Surrogate-model predictions

Formula & Space group & Case & Theory & Remark & Result \\
\hline
Si & Fd-3m & Mg hopping via vacancies, diamond-cubic, on Si's site, paired with a vacancy of Si, charge 0 & ML-r2SCAN & - & hopping barrier for long-range diffusion 1.88 eV \\
wurtzite AlN & P63mc & substitutional S on the N site and the La-on-Al substitution side by side & ML-predicted HSE06 & - & neutral complex dissociation energy 0.23 eV \\
zinc-blende InP & - & Li_In substitutional defect paired with Cd at a site normally held by In at nearest-neighbour distance & ML-estimated HSE06 & - & binding energy for Cd_In(-1) + Li_In(-2) → Cd_In–Li_In(-3) -0.59 eV \\
SiC & F-43m & Mn migration by the interstitial mechanism, 3C, charge 0 & surrogate r2SCAN & - & hopping barrier for long-range diffusion 2.13 eV \\
rutile SnO2 & P42/mnm & Li occupying one Sn site immediately neighbouring the Cl interstitial & surrogate HSE06 & shallow levels aren't counted & ε(+1/0) referenced to the valence band edge 0.56 eV \\
monoclinic ZrO2 & - & nearest-neighbour configuration of an extra Li atom between lattice sites and the H_i defect & surrogate HSE06 & shallow levels aren't counted & ε(+2/0) − E_V 3.71 eV \\
alpha-quartz SiO2 & P3221 & Sb_Si-Y_Si complex & ML-predicted HSE06 & shallow levels aren't counted & transition level below conduction band (+1/0) 6.49 eV \\
fluorite CaF2 & - & In_i with charge +1 & surrogate r2SCAN & - & activation energy for migration 1.22 eV \\
ZnS & - & N_S–V_S pair in charge state +3, zinc-blende & estimated r2SCAN & - & long-range migration barrier 1.76 eV \\
Ge-I & - & nearest-neighbor pair of La at a Ge site and C in place of one Ge atom & estimated HSE06 & shallow levels aren't counted & E(+1/0) − E_VBM 0.1 eV \\
polar orthorhombic HfO2 & Pca21 & 1NN complex of substitutional W on the Hf site with C at a site normally held by Hf & estimated HSE06 & - & binding energy associated with C_Hf(0) + W_Hf(0) → C_Hf–W_Hf(0) 0.63 eV \\
C & Fd-3m & nearest-neighbor pair of interstitial Li and Co replacing a C atom & estimated HSE06 & - & binding energy (positive if they attract) (Fermi level at the valence band's top) 0.06 eV \\
β-Ga2O3 & - & As substituting for O adjacent to Fe at an interstitial site & ML-estimated HSE06 & - & neutral binding energy 1.86 eV \\
alpha-Al2O3 & R-3c & Li on Al's site next to Sb on Al's site & estimated HSE06 & - & pair binding energy (Li_Al(-2) + Sb_Al(+2) → Li_Al–Sb_Al(0)) 2.12 eV \\
InGaZnO4 & P2/m & Si_O substitutional defect with the Ta_Zn substitutional defect as its nearest neighbour, an ordered alloy & estimated HSE06 & - & binding energy (positive if they attract) (between neutral defects) 3.05 eV \\
La2O3 & - & As substituting O and migrating via a O vacancy carrying total charge +1, hexagonal & estimated HSE06 & - & kinetic barrier to long-range diffusion 1.71 eV \\
wurtzite BeO & - & substitutional Hf on the Be site immediately neighbouring one F atom in place of a host O atom & surrogate HSE06 & shallow levels aren't counted & E_C − ε(+1/-1) 2.68 eV \\
MgO & Fm-3m & complex of Y occupying one Mg site and one K atom in an interstitial position at nearest-neighbour separation & ML-predicted HSE06 & shallow levels aren't counted & E(+2/+1) − E_VBM 5.94 eV \\
zinc-blende GaP & - & Cl substituting for P in the first coordination shell of the Re-on-Ga substitution & ML-HSE06 & - & neutral-state association energy 1.09 eV \\
h-BN & P63/mmc & Na-on-B substitution as a nearest neighbour of the Na interstitial & ML-HSE06 & - & binding energy in the neutral charge state 5.77 eV \\
wurtzite GaN & P63mc & Al on Ga's site next to Ba on Ga's site & ML-estimated HSE06 & - & binding energy with the Fermi level at the valence band's top 0.22 eV \\
zinc-blende SiGe & F-43m & Cd on Ge's site next to interstitial N, an ordered alloy & ML-HSE06 & - & reaction energy gain for Cd_Ge(-1) + N_i(0) → Cd_Ge–N_i(-1) 1 eV \\
Mo & Im-3m & vacancy-mediated arsenic diffusion, bcc, on Mo's site, paired with a vacancy of Mo & estimated r2SCAN & - & migration barrier 1.53 eV \\
rhombohedral LaAlO3 & - & Re_Al substitution next to a Cl_i interstitial & ML-HSE06 & - & pair binding energy at total charge +4 0.03 eV \\